Output of a DFT surrogate for possibly hypothetical materials.

Calculations on lithium iron indium oxide (Li2FeInO4) (I-4m2) with ML-r2SCAN+U yield a formation enthalpy of -1.95 eV/atom.